Estimates for ideal, clean interfaces

When P6/mmm BaAg5(11-21) on R-3m PdCoO2(0001) is calculated with surrogate r²SCAN+rVV10, the work of separation is 2.95 J/m². When Ni3C(01-12)/TeO2(101) is calculated with surrogate r²SCAN+rVV10 (remark: this method failed a lab check: work of separation), the work of separation is 1.74 J/m². When KCl(100)/NaBr(100) is calculated with surrogate r²SCAN+rVV10, the work of separation is 0.18 J/m². When DyCl3(010)/CuInSe2(110) is calculated with surrogate r²SCAN+rVV10, the work of separation is 0.23 J/m². When RuO2(100)/Mo(100) is calculated with surrogate r²SCAN+rVV10, the work of separation is 4.19 J/m². When I4/mmm Ba3In2O6(001) on Pnma Sb2Se3(101) is calculated with surrogate r²SCAN+rVV10, the work of separation is 0.28 J/m². When Fdd2 Y3Ge5(010) on Pnma LaRhO3(110) is calculated with surrogate r²SCAN+rVV10 (remark: this method failed a lab check: work of separation), the work of separation is 3.02 J/m². When ScRh3(100)/Ru(10-11) is calculated with surrogate r²SCAN+rVV10, the work of separation is 5.21 J/m².